Surrogate-model predictions (not first-principles results):

## BYO3 (Ibca), neutral Vac_B, B-rich
ML-r2SCAN results
ΔM_tot: 1.0 μB

## Pt5Si3 (Pbam), neutral Pt vacancy, Pt-rich
ML-r2SCAN results
ΔM_tot: 0.0 μB